Every entry in this file is a machine-learned estimate of what the listed functional would return, not a calculated or measured result. Some random noise has been added.

Checked the ML-r2SCAN relaxed separation work for Nb(110)/Pb-ended PbTiO3(100) (tetragonal perovskite structure) with H at an areal density of 4.6 nm^-2 between film and substrate (remark: not checked against measurements) and got 0.6 J/m2.
With exchange and correlation described by ML-r2SCAN+rVV10, the relaxed separation energy per unit area for Ga(010) on W2C(111) (ζ-Fe2N structure) with 8.8 atoms/nm² of N between them (remark: this method has passed no lab check, and failed one on pairs that react) is about 2.1 J/m².
If ML-r2SCAN+rVV10 is used for In(101) on La2SiO5(-101) (X1 oxyorthosilicate structure) with N at 5.5 atoms per nm² where the two meet (remark: this method failed a lab check: a work of adhesion's change between two substrates), the resulting relaxed work of separation is 0.6 J/m².
[ML-r2SCAN] The relaxed interfacial work of separation for the In(101)-on-tetragonal zirconia-type ZrO2(001) interface carrying C at 9.7 atoms per nm² (remark: not checked against measurements) is 0.18 J/m².
If you need the work of separation for a layer of Ir(111) on a substrate of PtCoO2(01-12) (delafossite structure) with Ti at an areal density of 10.1 nm^-2 sandwiched between them (remark: this method has passed no lab check, and failed one on pairs that react), ML-r2SCAN+rVV10 gives 4.5 J/m2.
The ML-r2SCAN+rVV10 functional places the relaxed work of adhesion for an overlayer of In(101) on sinoite-type Si2N2O(010) with 4.7 atoms/nm² of N at the buried interface (remark: this method failed its lab check) at 1.8 J/m2.
